{"compound": "tetragonal Li4Ni5AgSbMo", "space_group": "#123", "method": "ML-r2SCAN", "interband ε2 (1.25 eV)": 34.8}
{"compound": "CsHo2Te3", "space_group": "P63/mmc", "method": "ML-r2SCAN", "interband ε2 (1.25 eV)": 1.76}
{"compound": "cubic TiPtCuIn", "space_group": "#216", "method": "ML-r2SCAN", "interband ε2 (1.25 eV)": 39.0}
{"compound": "Sn2LaAu6", "space_group": "P6/mmm", "method": "ML-r2SCAN", "interband ε2 (1.25 eV)": 31.3}
{"compound": "Ba3Cd2Co2", "space_group": "Immm", "method": "ML-r2SCAN", "interband ε2 (1.25 eV)": 22.4}
{"compound": "hexagonal Ni2Cl9Se6", "space_group": "#189", "method": "ML-r2SCAN", "interband ε2 (1.25 eV)": 1.06}
{"compound": "monoclinic La4AsOSe2", "space_group": "#10", "method": "ML-r2SCAN+rVV10", "interband ε2 (1.25 eV)": 6.4}
{"compound": "orthorhombic Hf8CoRuRh2", "space_group": "#65", "method": "ML-r2SCAN", "interband ε2 (1.25 eV)": 29.1}
{"compound": "tetragonal Ba2Mg7In4CuAg2", "space_group": "#119", "method": "ML-r2SCAN", "interband ε2 (1.25 eV)": 24.3}
{"compound": "hexagonal MnZn2SnPt2", "space_group": "#189", "method": "ML-r2SCAN", "interband ε2 (1.25 eV)": 29.9}
{"compound": "monoclinic LaMg3Ni", "space_group": "#11", "method": "ML-r2SCAN", "interband ε2 (1.25 eV)": 35.3}
{"compound": "rhombohedral BaAg4Ga2", "space_group": "#166", "method": "ML-r2SCAN", "interband ε2 (1.25 eV)": 25.6}
{"compound": "cubic BaAg3Ni4O12", "space_group": "#204", "method": "ML-r2SCAN+U", "interband ε2 (1.25 eV)": 9.1}
{"compound": "Ba3SrY12Bi12P4", "space_group": "Imma", "method": "ML-r2SCAN+rVV10", "interband ε2 (1.25 eV)": 8.0}
{"compound": "trigonal Ba2CaPd2", "space_group": "#156", "method": "ML-r2SCAN", "interband ε2 (1.25 eV)": 17.4}
{"compound": "rhombohedral PdInBi6", "space_group": "#148", "method": "ML-r2SCAN+rVV10", "interband ε2 (1.25 eV)": 51.6}